Calculated results with some random noise added

| Crystal | System | Functional | Binding energy with pair and constituents neutral [eV] |
|---|---|---|---|
| monoclinic HfO2 | single La atom replacing Hf with an empty O lattice site as its nearest neighbour | approximate HSE06 | 4.12 |